Surrogate-model predictions

At the ML-r2SCAN+rVV10 level, I4/mmm TiAl3(001)/I4/mcm Ba3TiS5(001) (remark: this method failed a lab check: work of separation) shows a work of separation (WoS) of 1.1 J/m^2.

According to ML-r2SCAN+rVV10, R-3m PtCoO2(0001)/Pnma IrSi(101) has a work of separation (WoS) of 5.4 J/m^2.